Estimates, from a fitted model

Each compound, then its ML-estimated θ_D [K]
GeMn3Pd: 330
SnTe2 (#164): 150
CrI3Y: 140
Bi2CoS4 (#62): 210
FeSb: 320
OsSe8: 160
GeHfIr: 290
Pb0.73Sn0.27Te: 180
F18Fe5Hf2: 370
LaCrN0.22O2.78: 500
Mg0.09Sr0.01Cu0.4Zn0.5Fe2O4: 520
SmBPdN: 360
CrCu3La4O12: 370
Ba2H6LaW: 260
ZrTiNiCuGa: 370
Cu4LuNi: 310